Estimated by a model fitted to DFT

When monoclinic Al2O3(100) with a cubic NaCl(110) overlayer is calculated with ML-estimated r²SCAN+rVV10, the work of separation is 0.47 J/m2.